Surrogate-model predictions

Task: estimate the ML-predicted HSE06 result for a nearest-neighbor pair of phosphorus in place of one oxygen atom and a magnesium atom occupying a hafnium site in polar orthorhombic HfO2 [Pca21] (remark: shallow levels aren't counted).
Answer: ε(-1/-3) referenced to the valence band edge 3.24 eV

Q: What does surrogate HSE06 give for In at a Zr site paired with an Y atom occupying a Zr site in monoclinic ZrO2 (remark: shallow levels aren't counted)?
A: The transition level above valence band (0/-2) is 1.17 eV.

Q: What does estimated HSE06 give for Cl on the Si site next to S in place of one Si atom in silicon (remark: shallow levels aren't counted)?
A: The transition level for +3/+2 relative to the VBM is 0.29 eV.

Q: What does ML-predicted r2SCAN give for diffusing Au interstitials in the -1 charge state in β-Ga2O3?
A: The migration barrier is 0.83 eV.

Q: What does ML-HSE06 give for Mg on Zr's site next to Si on Hf's site in HfZrO4 [Pc] (an ordered alloy)?
A: The energy lowering upon pairing, Mg_Zr(-2) + Si_Hf(0) → Mg_Zr–Si_Hf(-2) is 0.47 eV.

Q: What does estimated HSE06 give for substitutional Be on the C sublattice paired with N in place of one C atom in 4H-SiC [P63mc] (remark: shallow levels aren't counted)?
A: The transition level for 0/-1 relative to the VBM is 1.1 eV.

Task: estimate the ML-estimated HSE06 result for a complex of Nb replacing an Al atom and an extra, interstitial Cu atom in α-Al2O3 [R-3c] (remark: shallow levels aren't counted).
Answer: +4/+3 level relative to the VBM 1.93 eV

Task: estimate the surrogate HSE06 result for a nearest-neighbor pair of a Ga_O substitution and As substituting for Si in α-quartz SiO2 (remark: shallow levels aren't counted).
Answer: ε(+1/0) above the valence band maximum 3.06 eV

Task: estimate the surrogate HSE06 result for the Ga_N-Zr_Ga complex in wurtzite GaN [P63mc] (remark: shallow levels aren't counted).
Answer: +2/+1 level, VBM-referenced 1.25 eV

Q: What does estimated HSE06 give for the Cl_P-Cl_i complex in zinc-blende GaP?
A: The binding energy for Cl_P(+2) + Cl_i(-1) → Cl_P–Cl_i(+1) is 1.68 eV.

Task: estimate the surrogate HSE06 result for the Sb_Al-Y_Al complex in wurtzite AlN (remark: shallow levels aren't counted).
Answer: 0/-1 charge-state transition energy above the VBM 5.21 eV

Task: estimate the ML-predicted r2SCAN result for Pd on interstitial sites [+1] in Si3N4 [P63/m] (β-phase).
Answer: migration barrier 0.24 eV

Q: What does ML-predicted HSE06 give for one Cr atom in an interstitial position paired with a single As atom replacing Ge at nearest-neighbour distance in germanium (remark: shallow levels aren't counted)?
A: The +2/+1 level below the conduction band minimum is 0.45 eV.